Machine-learning estimates, not calculations

ML-r2SCAN+rVV10 gives the orthorhombic PtGe(001)/tetragonal Y2BiO2(103) interface a work of interfacial separation of 1.33 J m⁻².